These calculated values have been blurred a little, so none is exact

With approximate HSE06 hybrid DFT, we obtain for substitutional Ge on the Al site next to substitutional S on the N site in wurtzite aluminium nitride (P6₃mc) a binding energy (positive if they attract) (Ge_Al(-1) + S_N(0) → Ge_Al–S_N(-1)) of 0.96 eV.
Calculations on B on Si's site next to Ge on Si's site in α-quartz SiO2 (P3221) with approximate HSE06 hybrid DFT yield a binding energy (positive if they attract) (between neutral defects) of -0.4 eV.
With approximate HSE06 hybrid DFT, we obtain for Ga on Al's site next to a vacancy of O in theta-Al2O3 (C2/m) a binding energy (positive if they attract) (Ga_Al(0) + v_O(0) → Ga_Al–v_O(0)) of 0.98 eV.
With approximate HSE06 hybrid DFT, we obtain for Sn on Ga's site next to interstitial O in InGaZnO4 (P2/m) (an ordered alloy) a binding energy (positive if they attract) (between neutral defects) of 0.37 eV.
With approximate HSE06 hybrid DFT, we obtain for substitutional C on the O site next to substitutional Ti on the Hf site in baddeleyite-type hafnium dioxide a binding energy (positive if they attract) (C_O(-2) + Ti_Hf(0) → C_O–Ti_Hf(-2)) of 0.79 eV.
With approximate HSE06 hybrid DFT, we obtain for N on As's site next to a vacancy of Ga in zinc-blende GaAs (F-43m) (remark: v_Ga can rearrange into a lower defect) a binding energy (positive if they attract) (N_As(0) + v_Ga(-2) → N_As–v_Ga(-2)) of 0.51 eV.